Machine-learning estimates, not calculations

{"formula": "P312 SrGeTeO6(11-20) on Pmc21 InGaN2(100) [wurtzite (11-20)]", "xc": "ML-estimated r2SCAN+rVV10", "ideal work of separation (W_sep) [J/m2]": 1.65}
{"formula": "MgF2(110) covered by InTe(100)", "xc": "ML-estimated r2SCAN+rVV10", "remark": "this method failed a lab check: work of separation", "ideal work of separation (W_sep) [J/m2]": 0.4}
{"formula": "Sr2NI(0001) covered by GaAs(111)B", "xc": "ML-estimated r2SCAN+rVV10", "ideal work of separation (W_sep) [J/m2]": 0.19}
{"formula": "trigonal GeO2(10-11) covered by Ni2B(101)", "xc": "ML-estimated r2SCAN+rVV10", "remark": "this method failed a lab check: work of separation", "ideal work of separation (W_sep) [J/m2]": 2.07}
{"formula": "Ir(111) deposited on CuAl2-type Ta2B(101)", "xc": "ML-estimated r2SCAN+rVV10", "remark": "this method has passed no lab check, and failed one on pairs that react", "separation work [J/m2]": 5.41}
{"formula": "Ba2ZnN2(110) covered by CuInSe2(101)", "xc": "ML-estimated r2SCAN+rVV10", "ideal work of separation (W_sep) [J/m2]": 1.21}
{"formula": "SiSe2(010) covered by ScAl3(110)", "xc": "ML-estimated r2SCAN+rVV10", "remark": "this method failed a lab check: work of separation", "ideal work of separation (W_sep) [J/m2]": 0.58}
{"formula": "rhombohedral GeTe(11-20) covered by Na3As(10-10)", "xc": "ML-estimated r2SCAN+rVV10", "ideal work of separation (W_sep) [J/m2]": 0.55}
{"formula": "LaLuO3(100) covered by Ag2O(110)", "xc": "ML-estimated r2SCAN+rVV10", "ideal work of separation (W_sep) [J/m2]": 1.47}
{"formula": "Ca4Bi2O(001) covered by PbTe(110)", "xc": "ML-estimated r2SCAN+rVV10", "ideal work of separation (W_sep) [J/m2]": 0.49}
{"formula": "TaO2(110) covered by NbC(100)", "xc": "ML-estimated r2SCAN+rVV10", "ideal work of separation (W_sep) [J/m2]": 0.88}
{"formula": "Fe4N(111) covered by Ti2AlC(0001)", "xc": "ML-estimated r2SCAN+rVV10", "ideal work of separation (W_sep) [J/m2]": 5.21}
{"formula": "Pb2OClF(010) covered by LaLuO3(001)", "xc": "ML-estimated r2SCAN+rVV10", "ideal work of separation (W_sep) [J/m2]": 0.72}
{"formula": "BaHfN2(001) covered by PdSi(011)", "xc": "ML-estimated r2SCAN+rVV10", "remark": "this method failed a lab check: work of separation", "ideal work of separation (W_sep) [J/m2]": 1.26}
{"formula": "Ag3Sn(100) covered by fcc Co(110)", "xc": "ML-estimated r2SCAN+rVV10", "ideal work of separation (W_sep) [J/m2]": 2.75}
{"formula": "Bi2Ir2O7(111) covered by Pb(111)", "xc": "ML-estimated r2SCAN+rVV10", "ideal work of separation (W_sep) [J/m2]": 1.46}
{"formula": "Ag(110) covered by Cs(111)", "xc": "ML-estimated r2SCAN+rVV10", "ideal work of separation (W_sep) [J/m2]": 0.85}
{"formula": "AgMg(110) deposited on Fe2P-type Pd2Si(11−21)", "xc": "ML-estimated r2SCAN+rVV10", "remark": "this method has passed no lab check, and failed one on pairs that react", "separation work [J/m2]": 2.35}
{"formula": "ZnO(10-10) covered by NiTiO3(10-11)", "xc": "ML-estimated r2SCAN+rVV10", "ideal work of separation (W_sep) [J/m2]": 1.53}
{"formula": "Fm-3m LaS(100) on P63/mmc Cr2AlC(0001)", "xc": "ML-estimated r2SCAN+rVV10", "ideal work of separation (W_sep) [J/m2]": 2.11}
{"formula": "Fm-3m Cu(111) on Pm-3m ZrRu(110)", "xc": "ML-estimated r2SCAN+rVV10", "ideal work of separation (W_sep) [J/m2]": 3.67}
{"formula": "TaSe3(001) covered by FeAl6(001)", "xc": "ML-estimated r2SCAN+rVV10", "ideal work of separation (W_sep) [J/m2]": 1.31}
{"formula": "I4/mmm TaNi2(001) on P3m1 CuScS2(11-20)", "xc": "ML-estimated r2SCAN+rVV10", "remark": "this method failed a lab check: work of separation", "ideal work of separation (W_sep) [J/m2]": 2.18}
{"formula": "TiIr3(100) covered by LaBi(100)", "xc": "ML-estimated r2SCAN+rVV10", "ideal work of separation (W_sep) [J/m2]": 2.76}
{"formula": "Ni2Ge(100) covered by TiGa3(101)", "xc": "ML-estimated r2SCAN+rVV10", "ideal work of separation (W_sep) [J/m2]": 3.02}
{"formula": "P6/mmm ZrB2(10-11) on P6/mmm ScB2(10-11)", "xc": "ML-estimated r2SCAN+rVV10", "ideal work of separation (W_sep) [J/m2]": 5.94}
{"formula": "BaNiO3(10-10) covered by FePt(101)", "xc": "ML-estimated r2SCAN+rVV10", "remark": "this method failed a lab check: work of separation", "ideal work of separation (W_sep) [J/m2]": 0.93}
{"formula": "BeS(110) covered by hexagonal GaN(10-10)", "xc": "ML-estimated r2SCAN+rVV10", "ideal work of separation (W_sep) [J/m2]": 0.93}
{"formula": "Sc2C(01-11) covered by FeNi3(111)", "xc": "ML-estimated r2SCAN+rVV10", "ideal work of separation (W_sep) [J/m2]": 3.28}
{"formula": "Co2MnGa(110) covered by TaB2(0001)", "xc": "ML-estimated r2SCAN+rVV10", "ideal work of separation (W_sep) [J/m2]": 5.02}
{"formula": "PbCl2(100) covered by YPo(100)", "xc": "ML-estimated r2SCAN+rVV10", "remark": "this method failed a lab check: work of separation", "ideal work of separation (W_sep) [J/m2]": 0.48}
{"formula": "Fd-3m PrPt2(110) on Pna21 MgSiN2(010)", "xc": "ML-estimated r2SCAN+rVV10", "remark": "this method failed a lab check: work of separation", "ideal work of separation (W_sep) [J/m2]": 2.08}